Calculated results with some random noise added

approximate HSE06 run on corundum (Al2O3), calcium at an aluminum site paired with calcium at an aluminum site finished: binding energy with the Fermi level at mid-gap = -0.48 eV
approximate HSE06 run on wurtzite GaN, nearest-neighbor pair of Li at a Ga site and a Ca_Ga substitution (remark: the host may rearrange around Ca_Ga–Li_Ga(+1); the host may rearrange around Ca_Ga–Li_Ga(0)) finished: +1/0 thermodynamic level (from VBM) = -0.36 eV
approximate HSE06 run on alpha-quartz SiO2, nearest-neighbor pair of N at an O site and Mg at a Si site (remark: Mg_Si–N_O can rearrange into a lower defect) finished: ε(-1/-2) referenced to the valence band edge = 4.64 eV
approximate HSE06 run on c-BN, complex of Si on the B site and a V_N vacancy (remark: v_N can rearrange into a lower defect) finished: complex binding energy for total charge +1 = 3.03 eV
approximate HSE06 run on β-Ga2O3, interstitial Li immediately neighbouring one Zn atom in place of a host Ga atom finished: energy gain upon Zn_Ga(0) + Li_i(+1) → Zn_Ga–Li_i(+1) = 0.15 eV
approximate HSE06 run on beta-Si3N4 in P63/m, Ti_Si substitution finished: position of the -1/-2 level above the VBM = 4.93 eV
approximate HSE06 run on monoclinic HfO2 in P21/c, nearest-neighbour configuration of H at an interstitial site and the O monovacancy (remark: the atom fills the vacancy) finished: transition level above valence band (+3/+1) = 2.83 eV
approximate HSE06 run on 4H-SiC, vacancy on the C site next to a V_C vacancy finished: -1/-2 charge-state transition energy above the VBM = 2.02 eV